{"formula": "non-crystalline Se-Ge-Te-Sb (31 at.% Ge, 28 at.% Te and 8 at.% Sb, balance Se)", "xc": "an ML model of a learned potential", "density ρ [g/cm3]": 4.92}
{"formula": "YAg3Sc2S6", "sg": "C2/m", "case": "Y migration by the vacancy mechanism, charge: 2, path: the easiest", "xc": "ML-HSE06 on a learned potential's paths", "migration energy [eV]": 1.29}
{"formula": "non-crystalline Sc34.1B10.2O34.6N21.2", "xc": "ML-r2SCAN+rVV10", "remark": "a learned potential made the glass", "energy of formation ΔEf [eV per atom]": -2.75}
{"formula": "V2H/AlSb(110) Schottky contact", "xc": "ML-DFT-r2SCAN", "interfacial energy per unit area (γ_int) [J m⁻²]": 0.99}
{"formula": "NbRh3/GaP(001) Schottky contact", "xc": "ML-r2SCAN with HSE06 band edges", "remark": "this method failed a lab check", "n-SBH [eV]": 1.13}
{"formula": "monoclinic CaP2O6", "sg": "P21/c", "case": "phosphorus self-interstitial", "xc": "ML-r2SCAN with HSE06 band edges", "remark": "further charges may be stable", "ε(+1/0) − Ev [eV]": 4.34}
{"formula": "orthorhombic PbNiCuO4", "sg": "Imma", "case": "(1 1 0)-oriented surface, from the bulk band edges", "xc": "ML-DFT-r2SCAN", "ionization potential (IP) [eV]": 5.36}
{"formula": "non-crystalline (Sn0.66Hf0.3Si0.04)O2", "xc": "ML-r2SCAN with HSE06's shift", "remark": "a learned potential made the glass; this method failed a lab check", "predicted Tauc optical gap [eV]": 3.12}
{"formula": "Ag", "sg": "Fm-3m", "case": "dilute Sn solute", "xc": "ML-DFT-r2SCAN", "solution energy relative to the elemental solute [eV]": 0.04}
{"formula": "Cu8Ga7AlO16", "sg": "P1", "xc": "ML-DFT-HSE06", "high-frequency relative permittivity": 4.32}
{"formula": "P-3m1 MgCl2(0001) on R-3m NaScO2(0001)", "xc": "ML-r2SCAN+rVV10 with HSE06 band edges", "VBO (MgCl2 − NaScO2) [eV]": -5.59}
{"formula": "MgZnSi2P4", "sg": "Pc", "case": "(11-2) surface", "xc": "ML-DFT-r2SCAN", "ionization potential (IP) [eV]": 5.49}
{"formula": "F-43m GaAs(110) on Pm-3m BaSnO3(100)", "xc": "ML-r2SCAN+rVV10 with HSE06 band edges", "VBO (GaAs − BaSnO3) [eV]": 2.37}
{"formula": "a-Fe-B-Co-Y (25 at.% B, 16 at.% Co and 4 at.% Y, balance Fe)", "xc": "ML-DFT-r2SCAN", "remark": "a learned potential made the glass", "energy of formation ΔEf [eV per atom]": -0.01}
{"formula": "Ca2Al2O5(010) covered by AuSn4(001)", "xc": "ML-r2SCAN+rVV10", "remark": "this method failed a lab check", "interfacial work of separation [J m⁻²]": 0.80}
{"formula": "non-crystalline aluminum lanthanum tantalum tellurium oxide (Al0.29La0.28Ta0.24Te0.19O1.835)", "xc": "ML-r2SCAN+rVV10", "remark": "a learned potential made the glass", "energy of formation ΔEf [eV per atom]": -2.94}
{"formula": "monoclinic Sr5As2S2", "sg": "P21/c", "case": "neutral missing sulfur atom, S-rich conditions", "xc": "ML-DFT-r2SCAN", "formation energy [eV]": 5.22}
{"formula": "monoclinic Sn2Ag4SrBaSe8", "sg": "P2", "xc": "ML-HSEsol", "predicted energy gap [eV]": 0.86}
{"formula": "trigonal Ga8Zn8Nb9Ta3Si8", "sg": "P-3", "xc": "ML-DFT-r2SCAN", "modulus of rigidity [GPa]": 82}
{"formula": "monolayer GaSe/Hf(10-10) interface", "xc": "ML-r2SCAN+rVV10", "work per unit area to rigidly separate the interface [J m⁻²]": 5.00}
{"formula": "CaMnO3(010)/NiFe2O4(011) [spinel (111)] junction", "xc": "ML-r2SCAN+rVV10 with HSE06 band edges", "VBO (CaMnO3 − NiFe2O4) [eV]": -0.73}
{"formula": "cubic TiUCsTe5", "sg": "F-43m", "xc": "ML-DFT-r2SCAN", "compression modulus [GPa]": 26.9}
{"formula": "ScAu6In5", "sg": "Immm", "xc": "ML-DFT-r2SCAN", "free-carrier plasma frequency [eV]": 5.45}
{"formula": "monoclinic AlLa2N3", "sg": "C2/c", "xc": "ML-DFT-r2SCAN", "high-frequency relative permittivity": 7.28}